According to ML-DFT-r2SCAN, amorphous barium titanium hafnium oxide (Ba0.57Ti0.24Hf0.19O1.43) (remark: a learned potential made the glass) has a static dielectric constant ε0 of 15. At the ML-DFT-r2SCAN level, amorphous hafnium silicon lutetium oxide (Hf0.42Si0.39Lu0.19O1.905) (remark: a learned potential made the glass) shows a static dielectric constant ε0 of 11. According to ML-DFT-r2SCAN, amorphous Sb69Nb31 oxide (remark: a learned potential made the glass) has a static dielectric constant ε0 of 19. At the ML-DFT-r2SCAN level, amorphous aluminum germanium oxide (Al0.58Ge0.42O1.71) (remark: a learned potential made the glass) shows a static dielectric constant ε0 of 9. According to ML-DFT-r2SCAN, amorphous zinc zirconium oxide (Zn0.54Zr0.46O1.46) (remark: a learned potential made the glass) has a static dielectric constant ε0 of 19. At the ML-DFT-r2SCAN level, amorphous IGTO (Sn:In:Ga = 47:42:11) (remark: a learned potential made the glass) shows a static dielectric constant ε0 of 15. According to ML-DFT-r2SCAN, amorphous aluminum barium hafnium oxide (Al0.57Ba0.36Hf0.07O1.355) (remark: a learned potential made the glass) has a static dielectric constant ε0 of 11. According to ML-DFT-r2SCAN, amorphous Hf92Sr5Y3 oxide (remark: a learned potential made the glass) has a static dielectric constant ε0 of 19. At the ML-DFT-r2SCAN level, amorphous tin zinc gallium oxide (Sn0.47Zn0.38Ga0.15O1.545) (remark: a learned potential made the glass) shows a static dielectric constant ε0 of 14. At the ML-DFT-r2SCAN level, amorphous titanium yttrium magnesium oxide (Ti0.66Y0.19Mg0.15O1.755) (remark: a learned potential made the glass) shows a static dielectric constant ε0 of 25. According to ML-DFT-r2SCAN, amorphous Si38Al31Hf31 oxynitride with 35% N (remark: a learned potential made the glass) has a static dielectric constant ε0 of 11. At the ML-DFT-r2SCAN level, amorphous Al29.3Si10.3O51.9N8.5 (remark: a learned potential made the glass) shows a static dielectric constant ε0 of 8.